compound, symmetry, theory, states at the Fermi level [per eV per atom]
rhombohedral Ge6S3Te10V2Zr6, No. 166, ML-r2SCAN, 0.218
tetragonal MnNiUZr, No. 99, ML-r2SCAN, 0.99
hexagonal AuB2BaPt8, No. 191, ML-r2SCAN, 0.436
cubic NiSrZn3, No. 221, ML-r2SCAN, 0.363
orthorhombic GaN4Zr6, No. 63, ML-r2SCAN, 0.372
Ti2MoMn, Pmma, ML-r2SCAN, 0.99
W10C3Bi4, I4/mmm, ML-r2SCAN, 0.456
Ca2Zn2P2N, Pmmm, ML-r2SCAN, 0.186